# Neural-network predictions (not simulated directly)

Q: What does ML-DFT-r2SCAN give for K3Ca2PaS6 (C2/m)?
A: The effective mass of a hole (m*h) is 3.23 mₑ.

Q: What does ML-DFT-r2SCAN give for crystalline TaZrN2/amorphous Al2O3 (remark: a learned potential made the glass)?
A: The unrelaxed work of separation is 1.06 J/m2.

Task: estimate the ML-r2SCAN+rVV10 result for Fm-3m SrSe(100) on P-43m Cu3NbSe4(110) (remark: this method failed a lab check).
Answer: work per unit area to separate the interface into two free surfaces 0.72 J/m2

Task: estimate the ML model of the study of adsorption in HSE06 (starting from r2SCAN+rVV10's structures) result for a (10-17)-oriented Na3Y3PaS8 surface (R-3m).
Answer: ΔE_S* (HSE06) -0.85 eV